Neural-network predictions for known or invented materials (not simulated directly)

Sn5As4 (space group I4/m), (210) surface by ML-r2SCAN+rVV10 -> surface energy 0.49 J/m²